* Ge dissolved in Cu at 450 K: ML-DFT (r2SCAN) free energy of segregation to grain boundaries -0.40 eV